These calculated values have been blurred a little, so none is exact

{"compound": "cubic BN", "system": "V_B vacancy beside Be at a B site", "method": "approximate HSE06", "remark": "Be_B–v_B can rearrange into a lower defect", "binding energy (positive if they attract) (Be_B(-1) + v_B(0) → Be_B–v_B(-1)) [eV]": -0.24}
{"compound": "HfZrO4", "space_group": "Pc", "system": "+1 state of Ag_i, ordered ferroelectric", "method": "approximate HSE06", "diffusion barrier (along [1 0 0]) [eV]": 1.01}
{"compound": "WSe2", "system": "Al in interstitial configuration in charge state +1, bulk 2H", "method": "approximate r2SCAN", "migration energy (within the (0 0 1) plane) [eV]": 0.84}
{"compound": "CuAu-I ordered InGaAs2", "space_group": "P-4m2", "system": "Si on Ga's site next to a vacancy of In, an ordered alloy", "method": "approximate HSE06", "remark": "Si_Ga–v_In can rearrange into a lower defect; v_In can rearrange into a lower defect", "complex binding energy, Si_Ga(+1) + v_In(-1) → Si_Ga–v_In(0) [eV]": 0.32}
{"compound": "Sc2O3", "space_group": "Ia-3", "system": "interstitial F with charge -1, bixbyite", "method": "approximate HSE06", "activation energy for migration (in all three dimensions) [eV]": 2.02}
{"compound": "alpha-CaF2", "system": "H interstitial as a nearest neighbour of a vacant Ca site", "method": "approximate HSE06", "remark": "the host may rearrange around v_Ca–H_i(+1); the host may rearrange around v_Ca(0)", "fixed-charge binding energy (q = +1) [eV]": 1.28}
{"compound": "polar orthorhombic HfO2", "system": "extra, interstitial H atom beside C in place of one O atom", "method": "approximate HSE06", "binding energy with pair and constituents neutral [eV]": 3.53}
{"compound": "α-Al2O3", "space_group": "R-3c", "system": "nearest-neighbour configuration of substitutional Zr on the Al site and one Zn atom in place of a host Al atom", "method": "approximate HSE06", "binding energy associated with Zn_Al(-1) + Zr_Al(+1) → Zn_Al–Zr_Al(0) [eV]": 0.95}